Estimated by a model fitted to DFT

Formula; System; Functional; Remark; Transition level above valence band (-2/-3) [eV]
2H-WSe2; Cd on W's site next to Ta on W's site; surrogate HSE06; shallow levels aren't counted; 1.26